Estimated by a model fitted to DFT

tetragonal Ga2AsP(100) [zincblende (110)] on an orthorhombic Pb2OClF(010) substrate
functional: ML-estimated r²SCAN+rVV10
work of separation: 0.56 J/m²

cubic Mo3Si(111) on a W(100) [Pm-3n] substrate
functional: ML-estimated r²SCAN+rVV10
work of separation: 5.63 J/m²

Im-3m Nb(110) on F-43m ScPtSb(110)
functional: ML-estimated r²SCAN+rVV10
remark: this method failed a lab check: work of separation
work of separation: 3.4 J/m²

film of Fe(110) on YAlO3(001)
functional: ML-estimated r²SCAN+rVV10
remark: this method failed a lab check: a work of adhesion's change between two substrates
work of separation: 1.78 J/m²

F-43m NiMnSb(110) on R-3c Al2O3(0001)
functional: ML-estimated r²SCAN+rVV10
remark: this method failed a lab check: work of separation
work of separation: 1.3 J/m²

cubic ScRh3(100) on a hexagonal Dy(10-10) substrate
functional: ML-estimated r²SCAN+rVV10
work of separation: 4.22 J/m²

rhombohedral LaCuO3(10-14) on a hexagonal HfB2(10-11) substrate
functional: ML-estimated r²SCAN+rVV10
work of separation: 4.1 J/m²

Cmcm ScSi(010) on Fm-3m DyH2(111)
functional: ML-estimated r²SCAN+rVV10
work of separation: 1.46 J/m²

RuAl(110) on TiSi2(111) (C54 structure)
functional: ML-estimated r²SCAN+rVV10
remark: this method has passed no lab check, and failed one on pairs that react
work of separation: 3.63 J/m²

cubic NdB6(111) on a hexagonal Lu(0001) substrate
functional: ML-estimated r²SCAN+rVV10
work of separation: 2.8 J/m²

film of Mg(0001) on Si-terminated RuSi(111)
functional: ML-estimated r²SCAN+rVV10
remark: this method has passed no lab check, and failed one on pairs that react
work of separation: 2.09 J/m²

Tl(0001) on LaAlO3(10−10) (rhombohedral perovskite structure)
functional: ML-estimated r²SCAN+rVV10
remark: this method failed a lab check: a work of adhesion's change between two substrates
work of separation: 0.52 J/m²

Fm-3m Pt(110) on Fm-3m Al(100)
functional: ML-estimated r²SCAN+rVV10
work of separation: 5.28 J/m²

Pnma ZrGe(001) on Pbam Ru5Si3(110)
functional: ML-estimated r²SCAN+rVV10
work of separation: 3.62 J/m²

orthorhombic BaPd(010) on a tetragonal KAlF4(001) substrate
functional: ML-estimated r²SCAN+rVV10
remark: this method failed a lab check: work of separation
work of separation: 0.25 J/m²

cubic Rh(110) on a cubic Rb2Se(110) substrate
functional: ML-estimated r²SCAN+rVV10
remark: this method failed a lab check: work of separation
work of separation: 1.17 J/m²

tetragonal IrO2(101) on an orthorhombic PtSi(011) substrate
functional: ML-estimated r²SCAN+rVV10
work of separation: 2.9 J/m²

rhombohedral HgIn(10-14) on a cubic Cs2PtCl6(111) substrate
functional: ML-estimated r²SCAN+rVV10
remark: this method failed a lab check: work of separation
work of separation: 0.41 J/m²

cubic ZrRh3(111) on a cubic YbPd(110) substrate
functional: ML-estimated r²SCAN+rVV10
work of separation: 3.14 J/m²

trigonal Ti6O(10-10) on a cubic Cu(100) substrate
functional: ML-estimated r²SCAN+rVV10
work of separation: 3.6 J/m²

hexagonal Os(10-10) on a cubic Ac(100) substrate
functional: ML-estimated r²SCAN+rVV10
work of separation: 3.6 J/m²

tetragonal Y2BiO2(001) on an orthorhombic LaRh(001) substrate
functional: ML-estimated r²SCAN+rVV10
work of separation: 2.2 J/m²

hexagonal C(0001) on a tetragonal CoPt(001) substrate
functional: ML-estimated r²SCAN+rVV10
work of separation: 0.77 J/m²

Pm-3m VIr3(111) on Pm-3m ZrIr3(111)
functional: ML-estimated r²SCAN+rVV10
work of separation: 6.19 J/m²